Estimates for ideal, clean interfaces

a Ca(001) coating on Sr₂TiO₄(001) (K2NiF4 type) was studied in ML-estimated r2SCAN+rVV10 (remark: this method failed a lab check: a work of adhesion's change between two substrates), where its reversible work per unit area to separate the interface into two free surfaces equals 0.76 J m-2. Pm-3m ThTe(111) on Pa-3 PdSb2(111) was studied in ML-estimated r2SCAN+rVV10, where its work per unit area to separate the interface into two free surfaces equals 3.07 J m-2. ZrO₂(110) (Pca2₁) grown on ScAlO₃(100) (Pnma) was studied in ML-estimated r2SCAN+rVV10, where its work per unit area to separate the interface into two free surfaces equals 2.47 J m-2. NaMgF₃(001) (Pnma) grown on MoS₂(0001) (R3m) was studied in ML-estimated r2SCAN+rVV10, where its work per unit area to separate the interface into two free surfaces equals 0.24 J m-2. V₂AlC(101̄0) (P6₃/mmc) grown on Sn(101) (I4₁/amd) was studied in ML-estimated r2SCAN+rVV10, where its work per unit area to separate the interface into two free surfaces equals 1.76 J m-2. Within ML-estimated r2SCAN+rVV10, TaS₂(0001) (P6₃/mmc) grown on Hf₃AlN(010) (Cmcm) is found to have a work per unit area to separate the interface into two free surfaces of 3.24 J m-2. YSi(001) (Cmcm) grown on Zr₃Si(100) (P4₂/n) was studied in ML-estimated r2SCAN+rVV10, where its work per unit area to separate the interface into two free surfaces equals 2.54 J m-2. Within ML-estimated r2SCAN+rVV10, Fm-3m CaSe(100) on F-43m LuNiSb(110) is found to have a work per unit area to separate the interface into two free surfaces of 0.78 J m-2. Pd(100) (Fm3̄m) grown on AgGaSe₂(110) (I4̄2d) was studied in ML-estimated r2SCAN+rVV10 (remark: this method failed a lab check: work of separation), where its work per unit area to separate the interface into two free surfaces equals 2.2 J m-2. Within ML-estimated r2SCAN+rVV10, TaP(001) (I4₁md) grown on ZrTe₂(0001) (P3̄m1) is found to have a work per unit area to separate the interface into two free surfaces of 2 J m-2. Within ML-estimated r2SCAN+rVV10, LaGa₂(0001) (P6/mmm) grown on NdZn(100) (Pm3̄m) is found to have a work per unit area to separate the interface into two free surfaces of 2.47 J m-2. Within ML-estimated r2SCAN+rVV10, R-3m MoB2(10-14) on Cmcm YSi(010) is found to have a work per unit area to separate the interface into two free surfaces of 2.35 J m-2. PrMg(111) (Pm3̄m) grown on HfIr₃(100) (Pm3̄m) was studied in ML-estimated r2SCAN+rVV10, where its work per unit area to separate the interface into two free surfaces equals 4.23 J m-2. Pm-3m VRh3(110) on R-3c LaCuO3(11-20) was studied in ML-estimated r2SCAN+rVV10, where its work per unit area to separate the interface into two free surfaces equals 4.12 J m-2. Within ML-estimated r2SCAN+rVV10, Pm-3m TbMg(100) on Fm-3m Co2MnSi(110) is found to have a work per unit area to separate the interface into two free surfaces of 3.12 J m-2. a Hf(0001) coating on W₂C(111) (ζ-Fe2N type) was studied in ML-estimated r2SCAN+rVV10 (remark: this method has passed no lab check, and failed one on pairs that react), where its reversible work per unit area to separate the interface into two free surfaces equals 4.46 J m-2.